Estimates, from a fitted model

Table. ML-estimated bulk modulus K [GPa].
Pt2Yb2Ho7 = 53
SrHBi2S2Br3 = 27.0
LaCr4Si8 = 140
CPb = 92
ErTePd (space group F-43m) = 85
SrFe2Se3 = 35.6
LaSb12Pd4 = 82
CaYb1.92Gd0.08O4 = 130
Bi2Dy4Se3S6 = 60
PrTeH5CO7 = 41.6
Sn13P2 = 51
Pt2Mn = 202
FeHo3O6 (space group Cmc21) = 159
Na3LaAs2S8 = 25.6
Fe4ErP12 = 154
HAsPd = 92